Estimates for ideal, clean interfaces

surrogate r²SCAN+rVV10 run on cubic CoAl(111)/hexagonal Ti(0001) interface finished: separation work = 5.45 J/m^2
surrogate r²SCAN+rVV10 run on hexagonal Zr(0001)/cubic Ti2C(110) interface finished: separation work = 4.35 J/m^2
surrogate r²SCAN+rVV10 run on tetragonal FePt(101)/monoclinic V2O5(001) interface (remark: this method failed a lab check: work of separation) finished: separation work = 1.06 J/m^2
surrogate r²SCAN+rVV10 run on P-3m1 Zr5Te6(11-20) on P4/mbm Hf3Si2(110) finished: separation work = 2.76 J/m^2
surrogate r²SCAN+rVV10 run on hexagonal YCu5(0001)/tetragonal Nb3B2(110) interface finished: separation work = 3.86 J/m^2
surrogate r²SCAN+rVV10 run on L12 NbIr3(100)/β-KBiS2(11-20) interface (remark: this method failed a lab check: work of separation) finished: separation work = 2.26 J/m^2
surrogate r²SCAN+rVV10 run on hexagonal MoS2(0001)/orthorhombic Ca2SnO4(010) interface finished: separation work = 0.57 J/m^2
surrogate r²SCAN+rVV10 run on P63/mmc Ru(10-10) on P63/mmc Hf(10-10) finished: separation work = 5.64 J/m^2
surrogate r²SCAN+rVV10 run on cubic Pd3Sn(110)/L12 ThRh3(100) interface finished: separation work = 3.82 J/m^2
surrogate r²SCAN+rVV10 run on bcc Ta(100)/orthorhombic SrGd2O4(001) interface (remark: this method failed a lab check: work of separation) finished: separation work = 2.72 J/m^2
surrogate r²SCAN+rVV10 run on cubic KMgF3(110)/α-Mg3Sb2(0001) interface finished: separation work = 0.81 J/m^2
surrogate r²SCAN+rVV10 run on trigonal Ti6O(0001)/rhombohedral BaSnF6(11-20) interface (remark: this method failed a lab check: work of separation) finished: separation work = 3.36 J/m^2
surrogate r²SCAN+rVV10 run on rhombohedral CaCN2(01-12)/triclinic CaGe2O5(10-1) interface finished: separation work = 0.92 J/m^2
surrogate r²SCAN+rVV10 run on trigonal HfSe2(0001)/tetragonal CuAlS2(101) interface finished: separation work = 0.23 J/m^2
surrogate r²SCAN+rVV10 run on Fm-3m Th(100) on Fm-3m YH2(110) finished: separation work = 1.9 J/m^2
surrogate r²SCAN+rVV10 run on P4132 Ta3Al2C(110) on P-4m2 AlInP2(112) [zincblende (110)] (remark: this method failed a lab check: work of separation) finished: separation work = 2.3 J/m^2
surrogate r²SCAN+rVV10 run on CrB-type TaB(001)/orthorhombic YSi(010) interface finished: separation work = 3.39 J/m^2
surrogate r²SCAN+rVV10 run on I4/mmm In(110) on Fm-3m SrTe(100) (remark: this method failed a lab check: work of separation) finished: separation work = 0.47 J/m^2
surrogate r²SCAN+rVV10 run on Al(001)/C49-structured TiSi2(010) stack (remark: this method has passed no lab check, and failed one on pairs that react) finished: ideal work of separation (W_sep) = 2.66 J/m^2
surrogate r²SCAN+rVV10 run on fcc Ag(110)/orthorhombic Ba2ZnSb2(110) interface (remark: this method failed a lab check: work of separation) finished: separation work = 1.12 J/m^2
surrogate r²SCAN+rVV10 run on trigonal Ni2In3(10-10)/hexagonal Nb3Se4(11-20) interface finished: separation work = 1.23 J/m^2
surrogate r²SCAN+rVV10 run on TiSi2(021) (Cmcm)/rock-salt LiI(111) interface (remark: this method failed a lab check: work of separation) finished: separation work = 0.42 J/m^2
surrogate r²SCAN+rVV10 run on fcc Pt(111)/Heusler Co2MnSn(110) interface finished: separation work = 4.24 J/m^2
surrogate r²SCAN+rVV10 run on hexagonal Ta3AlC2(0001)/antiperovskite Ti3InN(111) interface finished: separation work = 5.42 J/m^2
surrogate r²SCAN+rVV10 run on Im-3m V(110) on I4/mmm SrGa4(112) finished: separation work = 2.88 J/m^2
surrogate r²SCAN+rVV10 run on Sr(001)/Nb2C(01−11) stack (remark: this method has passed no lab check, and failed one on pairs that react) finished: ideal work of separation (W_sep) = 1.64 J/m^2
surrogate r²SCAN+rVV10 run on cubic BaSe(100)/fluorite-type HgF2(111) interface finished: separation work = 1.24 J/m^2
surrogate r²SCAN+rVV10 run on half-Heusler HoAuSn(110)/cubic ZnS(110) interface finished: separation work = 1.16 J/m^2
surrogate r²SCAN+rVV10 run on cubic TiN(100)/tetragonal AgAlSe2(101) interface (remark: this method failed a lab check: work of separation) finished: separation work = 1 J/m^2
surrogate r²SCAN+rVV10 run on Pm-3m SrHg(111) on P-3m1 MgCl2(0001) (remark: this method failed a lab check: work of separation) finished: separation work = 0.3 J/m^2
surrogate r²SCAN+rVV10 run on hexagonal AlB2(0001)/orthorhombic NiGe(001) interface finished: separation work = 2.45 J/m^2
surrogate r²SCAN+rVV10 run on tetragonal TiAl3(001)/cubic Cs2PbCl6(100) interface (remark: this method failed a lab check: work of separation) finished: separation work = 0.48 J/m^2